# ML estimates for real and hypothetical materials (not first-principles results)

ML-r²SCAN gives Al$_{10}$Ta$_5$Zr$_5$Hf$_{12}$Ca$_8$ (space group No. 131) a bulk modulus K of 77 GPa. ML-r²SCAN+rVV10 gives La4Be3Bi8 (space group I-42m) a bulk modulus K of 58 GPa. ML-r²SCAN+rVV10 predicts that AuRbTe (space group No. 194) has a bulk modulus K of 32.6 GPa. ML-r²SCAN gives YSr$_4$CsAs$_4$ (space group No. 14) a bulk modulus K of 26.5 GPa. ML-r²SCAN+U+rVV10 gives Pb3H7MnNO6 (space group P-1) a bulk modulus K of 29.1 GPa. ML-r²SCAN+rVV10 gives Si2Te3S (space group Cm) a bulk modulus K of 13.2 GPa. ML-r²SCAN+U+rVV10 gives Co$_3$Ti$_3$Ba$_8$O$_{16}$ (space group No. 63) a bulk modulus K of 103 GPa. ML-r²SCAN gives ZnRh$_4$AgO$_8$ (space group No. 8) a bulk modulus K of 159 GPa.